Output of a DFT surrogate for possibly hypothetical materials (not first-principles results):

crystal  space group  system  theory  remark  result
intermetallic Hf$_{6}$InCu$_{5}$  Immm, orthorhombic  -  ML-r2SCAN meta-GGA  -  −ε′/ε″ (633 nm) 0.09
CaGe$_{2}$S$_{5}$  Fd-3m, cubic  -  ML-r2SCAN+rVV10 shifted to the HSE06 gap  -  threshold energy for direct absorption of 1 per micrometer 3.42 eV
Y$_{3}$Hf$_{2}$Mg$_{15}$Si$_{4}$Pt$_{9}$Au  P4mm, tetragonal  -  ML-r2SCAN meta-GGA  -  smallest eigenvalue of the unscreened plasma frequency tensor 2.07 eV
potassium sodium hafnium sulfide KNaHfS$_{3}$  C2/m, monoclinic  -  ML-r2SCAN meta-GGA  -  second-order elastic constant C$_{33}$ 76 GPa
mercury nickel oxide HgNiO$_{2}$  Cmcm, orthorhombic  magnesium at the nickel position ($\mathrm{Mg_{Ni}}$)  ML-r2SCAN with HSE06 band edges  further charges may be stable  (+/0) donor level below the conduction band 1.41 eV
intermetallic Ca$_{4}$NiAl  F-43m, cubic  -  ML-r2SCAN meta-GGA  -  atomization energy per atom 2.80 eV/atom
titanium cobalt arsenide TiCo$_{2}$As$_{2}$  P-3m1, trigonal  -  ML-r2SCAN+rVV10  -  Fermi-level spin polarization magnitude 0.2 %
Ti$_{4}$GaGeN$_{2}$  P-6m2, hexagonal  -  ML-r2SCAN meta-GGA  -  imaginary dielectric function ε$_{2}$(633 nm) 20.1